Estimated by a model fitted to DFT

estimated HSE06 predicts that I at an O site paired with W on the Hf site in HfO2 (space group Pca21) (remark: shallow levels aren't counted) has a location of ε(-4/-5) above the valence band edge of 5.56 eV.